Surrogate-model predictions

Formula & Method & Remark & Work of separation [J m-2] \\
\hline
P63/mmc Ti(10-10) on Pm-3m Ti3InN(100) & ML-r2SCAN+rVV10 & - & 4.2 \\
body-centered cubic Na(110) on a cubic RuTe$_2$(110) substrate & ML-r2SCAN+rVV10 & this method failed a lab check: work of separation & 1.3 \\
cubic FeNi$_3$(110) on a monoclinic Cu$_2$SiS$_3$(010) substrate & ML-r2SCAN+rVV10 & this method failed a lab check: work of separation & 2.8 \\
CrSi2-type NbGe$_2$(10-10) on a B2 ThTe(110) substrate & ML-r2SCAN+rVV10 & - & 2.2 \\
Cmcm Hf3AlN(010) on Pm-3m YZn(111) & ML-r2SCAN+rVV10 & - & 3.2 \\
P4/nmm PbClF(001) on Pnma CsPbBr3(010) & ML-r2SCAN+rVV10 & - & 0.3 \\
hexagonal Be(10-11) on a hexagonal Sr(0001) substrate & ML-r2SCAN+rVV10 & - & 1.8 \\
Pm-3m Pd3Sn(110) on Pm-3m TbHg(100) & ML-r2SCAN+rVV10 & - & 3.7 \\
orthorhombic ZrSi(111) on a hexagonal WSe$_2$(0001) substrate & ML-r2SCAN+rVV10 & this method failed a lab check: work of separation & 0.5 \\
orthorhombic PdGe(111) on a cubic ScPt(110) substrate & ML-r2SCAN+rVV10 & - & 2.5 \\
orthorhombic Pd$_2$B(010) on a TiO$_2$(101) [P4$_2$/mnm] substrate & ML-r2SCAN+rVV10 & this method failed a lab check: work of separation & 1.2 \\
orthorhombic SrSnO$_3$(001) on a cubic PbF$_2$(110) substrate & ML-r2SCAN+rVV10 & - & 1 \\
rhombohedral NiS(11-20) on a hexagonal MgB$_2$(10-11) substrate & ML-r2SCAN+rVV10 & - & 2 \\
P-3m1 PtTe2(0001) on P-31c Ti6O(10-10) & ML-r2SCAN+rVV10 & - & 2.6 \\
orthorhombic LaRh(010) on a cubic CdS(110) substrate & ML-r2SCAN+rVV10 & this method failed a lab check: work of separation & 1.3 \\
cubic KZnF$_3$(110) on an orthorhombic ScAlO$_3$(100) substrate & ML-r2SCAN+rVV10 & - & 1.4 \\
cubic Fe$_4$N(111) on a hexagonal Cd(0001) substrate & ML-r2SCAN+rVV10 & - & 2.4 \\
Pm-3m VRh3(100) on F-43m SiGe(110) & ML-r2SCAN+rVV10 & this method failed a lab check: work of separation & 4.1 \\
hexagonal Na$_3$As(10-10) on a rhombohedral ZnTiO$_3$(0001) substrate & ML-r2SCAN+rVV10 & - & 1.7 \\
tetragonal CrO$_2$(100) on an orthorhombic Ni$_3$B(010) substrate & ML-r2SCAN+rVV10 & - & 2.5 \\
I-42d CuInTe2(103) on Fm-3m Ar(111) & ML-r2SCAN+rVV10 & - & 0.1 \\
WC-type ZrTe(10-11) on a wurtzite-derived Mg$_2$PN$_3$(100) substrate & ML-r2SCAN+rVV10 & this method failed a lab check: work of separation & 1.5 \\
Pm-3m NdHg(110) on Cmcm Ta3N5(001) & ML-r2SCAN+rVV10 & this method failed a lab check: work of separation & 2.6 \\
face-centered cubic Au(100) on a cubic FeCo(110) substrate & ML-r2SCAN+rVV10 & - & 3.4 \\
P6/mmm SrPd5(0001) on P6/mmm CoSn(0001) & ML-r2SCAN+rVV10 & - & 3.8 \\
cubic TiIr$_3$(111) on a tetragonal Mo$_5$Ge$_3$(101) substrate & ML-r2SCAN+rVV10 & - & 4.8 \\
tetragonal SrCu$_2$O$_2$(100) on a tetragonal NiF$_2$(110) substrate & ML-r2SCAN+rVV10 & - & 0.9 \\
cubic KMgF$_3$(100) on a tetragonal ZnSiAs$_2$(100) substrate & ML-r2SCAN+rVV10 & - & 0.2 \\
inverse perovskite Ti$_3$InN(100) on a NaCl-type NdS(100) substrate & ML-r2SCAN+rVV10 & - & 2.1 \\
I-42d CuInTe2(110) on Pm-3m CsBr(110) & ML-r2SCAN+rVV10 & - & 0.3 \\
orthorhombic Li$_2$PdO$_2$(001) on a C54 RuAl$_2$(111) substrate & ML-r2SCAN+rVV10 & - & 2 \\
P42/mnm CrO2(101) on Cmmm Ta5B6(010) & ML-r2SCAN+rVV10 & - & 3 \\